{"formula": "AlLaO₃", "sg": "P6₃/mmc, No. 194", "xc": "ML-r2SCAN shifted to the HSE06 gap", "ordinary refractive index at 589 nm": 2.0}
{"formula": "AuPd₄La₃", "sg": "Pmmm, No. 47", "xc": "ML-r²SCAN", "daylight transmittance of a 10 nm film [%]": 32}
{"formula": "SrLa2Al", "sg": "P-3m1", "xc": "ML-r²SCAN", "v_l [km s⁻¹]": 3.1}
{"formula": "Ca4SbPO", "sg": "I4mm", "xc": "ML-r2SCAN+rVV10 and r2SCAN", "maximum piezoelectric energy-harvesting figure of merit (FOM) [GPa]": 0.6}
{"formula": "Ca3Ga5Ir4Au5", "sg": "C2/m", "xc": "ML-r²SCAN", "real permittivity ε′ at 633 nm": -5}
{"formula": "NbMnV", "sg": "P-62m", "xc": "ML-r²SCAN", "logarithmic volume derivative of the magnetic moment": 3.8}
{"formula": "Sn₅YTe", "sg": "P4/mmm, No. 123", "xc": "ML-r²SCAN", "B/G ratio": 3.6}
{"formula": "C₁₂H₂₂Cl₂ZrN₁₀O₆", "sg": "P1̄, No. 2", "xc": "ML-r2SCAN+rVV10 shifted to the HSE06 gap", "static refractive index n(0)": 1.7}
{"formula": "LiHgMn2(HPO4)2(PO4)", "sg": "C2/c", "case": "at 300 K", "xc": "ML-r2SCAN+U", "percent of heat-carrying phonon scattering due to four-phonon processes": 16}
{"formula": "LaPb₂GeSc", "sg": "P321, No. 150", "xc": "ML-r²SCAN", "A_U": 0.4}
{"formula": "ReAlBa₂O₆", "sg": "Fm3̄m, No. 225", "xc": "ML-r2SCANh", "largest atomic magnetic moment [Bohr magnetons]": 0.9}
{"formula": "Ca3Zn2Pt3In", "sg": "Amm2", "xc": "ML-r²SCAN", "CIELAB lightness": 81}
{"formula": "Cu₃Au(111) deposited on W5Si3-structured W₅Si₃(101)", "xc": "ML-r2SCAN+rVV10", "remark": "this method failed a lab check", "Young–Dupré contact angle [°]": 13}
{"formula": "Y₂SrH₄O₂", "sg": "Cm, No. 8", "xc": "ML-r²SCAN", "zero-point vibrational energy (ZPVE) [meV atom⁻¹]": 105}
{"formula": "In₃TiK₈OF₁₉", "sg": "Pba2, No. 32", "xc": "ML-r2SCAN+SOC", "r2SCAN E_g w/ SOC [eV]": 3.6}
{"formula": "Au₂Pd₁₀Mg₃Sr", "sg": "I4/mmm, No. 139", "xc": "ML-r²SCAN", "small-sphere absorption in water over the 400–700 nm range [μm²/μm³]": 19}